Y2C3(100) [I-43d]/Sr3Ti2O7(001) [I4/mmm] Schottky contact | ML-r2SCAN+rVV10 with HSE06 band edges (remark: this method failed a lab check) | barrier height ΦBn 0.08 eV